Estimates, from a fitted model

For each compound: ML-estimated fundamental band gap [electron volts]; ML-estimated thermal conductivity λ [W/mK]; ML-estimated average atomic volume [Å³ per atom]
Rb3DyCl6, 6.48 0.9 35
Ba0.78Sr0.22TiO3, 3.36 3.2 12.6
In0.22Sn0.78Te, 0.19 2.4 32
Sn2LaS2I3, 1.86 0.51 32
Ba2CoAg2Se1.75S0.25O2 (I4/mmm), 1.48 1.1 19.7
K2Ta0.02Ru0.98O3, 0.70 2.1 16.6
HfSbI4.98P0.02NO4F, 1.64 1.0 28
PdS1.92, 0.70 43 19.0
Rb0.7Tl0.3Cr5Se8, 0.72 1.4 21
Y3BiO6, 3.29 2.1 15.0
ZnO0.04Se0.96, 2.51 7.1 22
La(AsS2)3, 1.93 0.9 23
La2Eu6P2S17, 1.81 1.2 23
Cd3Te2Br2, 2.40 0.64 31
Y5C2Br9, 1.46 1.4 28
Al0.6In0.4Se, 1.92 1.6 26